Approximate values from a learned model for real and hypothetical materials:

When triclinic Pd2 Rh5 Si2 in P-1, triclinic is calculated with ML-r²SCAN, the bare plasma frequency ωpl is 3.2 eV.
We ran ML-r2SCAN+rVV10 on Pm-3m LaMg(100) on Pnma Ca2GeO4(100), fit 2 (remark: this method failed a lab check) and found that its ideal work of separation (W_sep) is 1.4 J/m^2.
We ran ML-r²SCAN on a (001)-oriented surface of tetragonal In4 O5 W1 in P4/nmm, tetragonal and found that its specific surface energy is 0.2 J/m^2.
We ran an ML model of a dielectric-dependent hybrid+SOC on the junction between AgTaO3 and La0.5Y0.5Sc0.75In0.25O3, (001) orientation, at the in-plane lattice constant of NdGaO3 (remark: this method failed a lab check) and found that its valence band offset of AgTaO3 with respect to La0.5Y0.5Sc0.75In0.25O3 is 0.8 eV.